Estimated by a model fitted to DFT

Task: estimate the surrogate HSE06 result for the Ca-Se pair (Ca(In)–Se(P)) in InP.
Answer: binding energy (positive if they attract) (Ca_In(-1) + Se_P(+1) → Ca_In–Se_P(0)) 0.55 eV